Surrogate-model predictions

At the ML-predicted r²SCAN+rVV10 level, Pn-3m Cu2O(110) on R-3m RbSmS2(10-14) shows a work of separation of 1.28 J/m².
At the ML-predicted r²SCAN+rVV10 level, P4₂/nmc ZrO₂(001) covered by I4₁/a CaWO₄(101) shows a work of separation of 1.19 J/m².
According to ML-predicted r²SCAN+rVV10, I4/mmm Bi₂O₂Se(103) covered by Fm-3m Au(100) (remark: this method failed a lab check: work of separation) has a work of separation of 1.01 J/m².
At the ML-predicted r²SCAN+rVV10 level, I4/m Nb5Se4(100) on Pmc21 ScAlN2(110) [wurtzite (10-10)] (remark: this method failed a lab check: work of separation) shows a work of separation of 0.97 J/m².
At the ML-predicted r²SCAN+rVV10 level, I4/m Ti5Se4(100) on Pnma SrY2O4(001) (remark: this method failed a lab check: work of separation) shows a work of separation of 1.29 J/m².
At the ML-predicted r²SCAN+rVV10 level, R3m ZrCl₂(0001) covered by P6₃/mmc NbSe₂(0001) (remark: this method failed a lab check: work of separation) shows a work of separation of 0.37 J/m².
At the ML-predicted r²SCAN+rVV10 level, P4/nmm CaHBr(001) covered by C2/m Hf₂Te(001) (remark: this method failed a lab check: work of separation) shows a work of separation of 0.37 J/m².
At the ML-predicted r²SCAN+rVV10 level, Pm-3m RuAl(110) covered by C2/c Cu₆Sn₅(100) shows a work of separation of 2.93 J/m².
According to ML-predicted r²SCAN+rVV10, Cmc2₁ Rb₂S₃(110) covered by P-3m1 ZrS₂(0001) has a work of separation of 0.32 J/m².
According to ML-predicted r²SCAN+rVV10, P-3m1 Ge₂As₂Te₅(0001) covered by P6/mmm HfB₂(0001) (remark: this method failed a lab check: work of separation) has a work of separation of 2.29 J/m².
According to ML-predicted r²SCAN+rVV10, P-6m2 TaN(11-20) on Fm-3m Pt(111) has a work of separation of 4.35 J/m².
At the ML-predicted r²SCAN+rVV10 level, Fm-3m Na₂O(111) covered by P6₃/mmc CrSb(10-10) (remark: this method failed a lab check: work of separation) shows a work of separation of 0.43 J/m².